Rb3W2Cl9 [P63/mmc], at 300 K | ML-r2SCAN+U+rVV10 | isotopically pure lattice thermal conductivity 0.44 W/(m K)
orthorhombic Os10V3Hf2Sc5 [Immm, No. 71], (051) slab | ML-DFT (r2SCAN) | surface energy 2.99 J/m2
triclinic La2Si2O7 [P-1, No. 2] | ML-r2SCAN0 | static permittivity 13.3
CrP2 deposited on Si(110), with Ti segregation | ML-DFT (r2SCAN) | interface energy 0.62 J/m²
tetragonal ordered Zn0.5Cd0.5SiAs2 [I-4, No. 82] | ML-DFT (r2SCAN) (remark: without LO-TO splitting) | top optical phonon 393 cm-1
orthorhombic Sr5As2OSe [Cmc2_1, No. 36], v_O | ML-hybrid DFT (HSE06) (remark: further charges may be stable) | transition level above valence band (+1/0) 1.30 eV
tetragonal SnAlCuSe4 [I-4, No. 82] | ML-r2SCAN+rVV10 | mean electron mass 0.216 m_e
monoclinic NbPrS4 [C2/m, No. 12] | ML-r2SCAN+rVV10 | shear modulus 17.1 GPa
rhombohedral B6As [R-3m, No. 166], O_As | ML-r2SCAN with HSE06 band edges (remark: further charges may be stable) | transition level above valence band (+1/0) 0.78 eV
SrGaBa3 [I4mm] | ML-DFT (r2SCAN) | mean linear thermal expansion at 300 K 19.4 ppm/K
tetragonal InOBr [P4/nmm, No. 129] | ML-r2SCAN+rVV10 (remark: without LO-TO splitting) | top optical phonon 575 cm-1
I-42m Cu2WS4(001) on P-4m2 Si3Ge(112) [diamond structure (110)] | ML-r2SCAN+rVV10 with HSE06 band edges | valence offset (film less substrate) -1.06 eV
monoclinic MnZnSi2O6 [P2_1/c, No. 14] | ML-r2SCAN+U | hole mass 17.8 m_e
glassy As31Ga9S60 | ML-r2SCAN+rVV10 (remark: a learned potential made the glass) | formation energy -0.18 eV/atom
In0.5Ga0.5As0.9375Sb0.0625/GaAs heterojunction, pseudomorphic on In0.25Ga0.75As(001) | ML-HSE06 + SOC (remark: this method failed a lab check) | electron barrier from the first layer into the second 0.30 eV
non-crystalline Ti5Y17Zr78 | ML-DFT (r2SCAN) (remark: a learned potential made the glass) | density 6.04 g/cm³
β-Al0.25In0.5Ga1.25O3/β-Al2O3 on β-In0.25Ga1.75O3(010) | an ML model of a dielectric-dependent hybrid + SOC (remark: this method failed a lab check) | electron barrier from the first layer into the second 2.16 eV
Zn3SeS2 [Cc], Se on Zn's site | ML-hybrid DFT (HSE06) (remark: further charges may be stable) | transition level above valence band (0/-1) 2.11 eV
cubic Ti3O3N [Pm-3m, No. 221] | ML-hybrid DFT (HSE06) | estimated band gap 0.00 eV
monoclinic GdPr2K9Br18 [C2, No. 5] | ML-hybrid DFT (HSE06) (remark: 4f levels left out) | estimated band gap 5.21 eV
I-43m Li3NbO4(100)/Fd-3m Si(111) interface | ML-r2SCAN+rVV10 (remark: this method failed a lab check) | work of separation 1.13 J/m²
Sr3MnMo2O9 [C2] | ML-r2SCAN+U | bulk modulus 149 GPa
interface between LuPd and amorphous ZrO2 | ML-DFT (r2SCAN) (remark: a learned potential made the glass; this method failed a lab check) | effective work function 3.62 eV
cubic SnDy3Ge [Pm-3m, No. 221], (110) slab | ML-DFT (r2SCAN) | surface energy 1.10 J/m2
Nb3Tl8Bi13 [R-3m], (10-17) surface | ML-r2SCAN+rVV10 | work function 3.97 eV
Pnma Ir2Si(100) on Fd-3m La2Sn2O7(100) | ML-r2SCAN+rVV10 (remark: this method failed a lab check) | work of separation 2.36 J/m²
orthorhombic SnIrMg [Imma, No. 74], (011) slab | ML-DFT (r2SCAN) | work function 3.73 eV
orthorhombic CaH4Ge4O6 [C222_1, No. 20] | ML-DFT (r2SCAN) | static permittivity 7.3
orthorhombic Zr2Ni6Sb2Ir [Amm2, No. 38] | ML-DFT (r2SCAN) | plasma frequency 2.51 eV
tetragonal AlGa2Mg [P4/mmm, No. 123] | ML-DFT (r2SCAN) | shear modulus 23.8 GPa
monoclinic Pt4Pd2Nb [C2/m, No. 12], (001) slab | ML-DFT (r2SCAN) | surface energy 1.61 J/m2
Fm-3m Pt(111) on top of Cmc2_1 Si2N2O(100) | ML-r2SCAN+rVV10 with HSE06 band edges (remark: this method failed a lab check) | electron barrier 4.51 eV